Values estimated by a neural network for possibly hypothetical materials

an ML model of a dielectric-dependent hybrid + SOC run on BaTiO₃/La₀.₅Bi₀.₅In₀.₅Lu₀.₅O₃ heterojunction, coherently strained to (001)-oriented PbZr₀.₂₅Hf₀.₇₅O₃ (remark: this method failed a lab check) finished: valence band step from La₀.₅Bi₀.₅In₀.₅Lu₀.₅O₃ to BaTiO₃ = -0.44 eV
an ML model of a learned potential run on non-crystalline Y₂₃.₁Si₁₇.₄O₃₉.₂N₂₀.₂ finished: ρ = 4.32 g cm⁻³
ML-r2SCAN+rVV10 with HSE06 band edges run on single-layer SnS on a NiSi₂ (110) electrode (remark: this method failed a lab check) finished: n-type Schottky barrier = 1.14 eV
ML-r2SCAN+rVV10 run on amorphous Ti55Ni30Al15 oxide (remark: a learned potential made the glass) finished: ρ = 4.19 g cm⁻³
ML-HSE06 run on Ba3Ti2Pb9O16 (space group P21) finished: ion-clamped dielectric constant = 4.62
ML-r2SCAN run on monoclinic As1 Ca6 O18 Sb2 Y3 (space group C2) finished: orientation-averaged linear expansion coefficient α(300 K) = 8.3 ppm/°C
ML-r2SCAN+rVV10 run on RuAl (110) on top of MoO₂ (010) (tugarinovite type) (remark: this method failed a lab check) finished: separation work = 2.11 J m-2
ML-r2SCAN run on Mg₃Al/ZrO₂ (remark: a learned potential made the glass) finished: unrelaxed interfacial separation energy per unit area = 2.02 J m-2
ML-r2SCAN run on amorphous iron-nickel-boron (90 at.% Fe, 3 at.% Ni and 7 at.% B) (remark: a learned potential made the glass) finished: ρ = 7.56 g cm⁻³
ML-r2SCAN run on monoclinic Ag1 La1 O6 Te1 Zn1 (space group P2₁) finished: formation energy = -1.79 eV/atom
ML-HSE06 run on orthorhombic lanthanum copper indium sulfide La₂CuInS₅ (space group Pnma) finished: ion-clamped dielectric constant = 7.55
ML-r2SCAN+rVV10 with HSE06 band edges run on GeAsSe (001) covered by BaMgF₄ (010) finished: valence band step from GeAsSe to BaMgF₄ = -3.93 eV